* tetragonal KNaLuNbO5 in P4/nmm, tetragonal: ML-r2SCAN average electron effective mass 0.85 m_0
* AgCu3ZrSe4 in Cc: ML-r2SCAN average electron effective mass 0.59 m_0